Compound & Space group & Functional & Modulus of elasticity in shear [GPa] \\
\hline
La$_2$Mn$_5$Fe$_2$Co$_4$Si$_6$ & P4/n, #85 & ML-r2SCAN & 76 \\
Hf12MgZr3Sc16N32 & R-3m & ML-r2SCAN & 179 \\